Estimates, from a fitted model

Each compound, then its ML-estimated highest phonon frequency [meV]
Ca₂CoMoO₆ is 97.3
YSb3O9 (Cmcm) is 108
Ba5Gd8Ge4O21 is 84.1
CrRuAu is 30.3
Te$_{0.995}$S$_{0.005}$ is 19.4
Ba$_{2}$SrTeO$_{6}$ (#225) is 93.1
MnNiO$_{6}$Yb$_{2}$ is 78.7
SnIr$_{2}$O$_{5}$ is 89.8